Estimates for ideal, clean interfaces

{"compound": "interface between CoAl(110) and spinel-type ZnAl₂O₄(001)", "method": "surrogate r²SCAN+rVV10", "remark": "this method failed a lab check: a work of adhesion's change between two substrates", "ideal work of separation [J/m²]": 1.3}
{"compound": "hexagonal Ti(101̄0) with a L12 CuAu₃(100) overlayer", "method": "surrogate r²SCAN+rVV10", "ideal work of separation [J/m²]": 4.1}
{"compound": "hexagonal NbAu₂(101̄0) with an orthorhombic Zr₂Se(100) overlayer", "method": "surrogate r²SCAN+rVV10", "ideal work of separation [J/m²]": 3.1}
{"compound": "Ruddlesden-Popper Ca₃Ti₂O₇(100) with a cubic TbHg(100) overlayer", "method": "surrogate r²SCAN+rVV10", "remark": "this method failed a lab check: work of separation", "ideal work of separation [J/m²]": 1.7}
{"compound": "tetragonal Zn₃P₂(001) with an orthorhombic BaH₂(100) overlayer", "method": "surrogate r²SCAN+rVV10", "ideal work of separation [J/m²]": 1}
{"compound": "cubic RbBr(110) with a cubic BaZrO₃(110) overlayer", "method": "surrogate r²SCAN+rVV10", "ideal work of separation [J/m²]": 0.5}
{"compound": "Fm-3m NbN(100) on P63/mmc Nb2GaC(0001)", "method": "surrogate r²SCAN+rVV10", "ideal work of separation [J/m²]": 3.3}
{"compound": "anti-Ruddlesden–Popper Ca₄Bi₂O(001) with a monoclinic TiS₃(001) overlayer", "method": "surrogate r²SCAN+rVV10", "ideal work of separation [J/m²]": 0.6}
{"compound": "cubic Rb₂PtCl₆(110) with a B2 PrMg(110) overlayer", "method": "surrogate r²SCAN+rVV10", "remark": "this method failed a lab check: work of separation", "ideal work of separation [J/m²]": 1.9}
{"compound": "interface between Ta(110) and Si-terminated A15-type Mo₃Si(110)", "method": "surrogate r²SCAN+rVV10", "remark": "this method has passed no lab check, and failed one on pairs that react", "ideal work of separation [J/m²]": 4.3}
{"compound": "Pm-3n V3Si(110) on P4/mmm NbIr(110)", "method": "surrogate r²SCAN+rVV10", "ideal work of separation [J/m²]": 5.1}
{"compound": "cubic Ni₃Ge(110) with a monoclinic TaSe₃(001) overlayer", "method": "surrogate r²SCAN+rVV10", "ideal work of separation [J/m²]": 2.5}